{"formula": "Pt3Sn(111) on VSi2(0001) (C40 structure)", "xc": "ML-r2SCAN+rVV10", "remark": "this method failed a lab check", "W_sep [J/m²]": 3.55}
{"formula": "Ca3Ru2O7", "sg": "I4/mmm", "xc": "ML-r²SCAN", "shear modulus μ [GPa]": 80}
{"formula": "Cs3In2As3", "sg": "P1", "xc": "ML-r²SCAN", "effective mass of electrons [mₑ]": 0.255}
{"formula": "FNi4Al8Ge", "sg": "P4mm", "xc": "ML-r²SCAN", "ΔEf [eV per atom]": -0.69}
{"formula": "PtSr2TiO5", "sg": "Immm", "case": "(012)-oriented surface", "xc": "ML-r²SCAN", "surface energy σ [J/m²]": 1.13}
{"formula": "HgAl2Se2", "sg": "R-3m", "case": "Se_Hg defect", "xc": "ML-HSE", "remark": "further charges may be stable", "transition level ε(+1/0) measured from the VBM [eV]": 0.82}
{"formula": "CeScSe", "sg": "P4/nmm", "xc": "ML-r²SCAN", "ΔEf [eV per atom]": -1.32}
{"formula": "CsKWF6", "sg": "Cm", "xc": "ML-r²SCAN", "mh [mₑ]": 33}
{"formula": "Ca (111) on Al2O3 (100) (β-gallia type)", "xc": "ML-r2SCAN+rVV10 with HSE06 band edges", "n-type Schottky barrier height [eV]": 1.23}
{"formula": "amorphous (Si0.63Hf0.37)O2", "xc": "ML-r2SCAN+rVV10", "remark": "a learned potential made the glass", "formation energy per atom [eV per atom]": -3.20}
{"formula": "amorphous Y71Hf21Ca8 oxynitride with 12% N", "xc": "ML-r2SCAN with HSE06's shift", "remark": "a learned potential made the glass; this method failed a lab check", "estimated optical gap E_opt from Tauc extrapolation [eV]": 3.93}
{"formula": "SrTi0.5Sn0.5O3/Ba0.5Sr0.5Sn0.5Ti0.5O3 heterostructure, pseudomorphic on SrTiO3(001)", "xc": "an ML model of a dielectric-dependent hybrid+SOC", "remark": "this method failed a lab check", "valence-band edge of SrSn0.5Ti0.5O3 above that of Ba0.5Sr0.5Sn0.5Ti0.5O3 [eV]": -0.03}
{"formula": "amorphous P51Ca29Zr20", "xc": "ML-r²SCAN", "remark": "a learned potential made the glass", "density [g/cm³]": 3.45}
{"formula": "Na4Y3BiS8", "sg": "R-3m", "xc": "ML-r2SCAN+rVV10", "estimated energy band gap [eV]": 2.67}
{"formula": "SrRuO3 (010)/NiO (100)", "xc": "ML-r2SCAN+rVV10", "remark": "this method failed a lab check", "W_sep [J/m²]": 2.77}
{"formula": "TbHf10Pd2", "sg": "Fmmm", "case": "V_Pd^{×} defect, Pd-rich conditions", "xc": "ML-r²SCAN", "energy of formation [eV]": 2.73}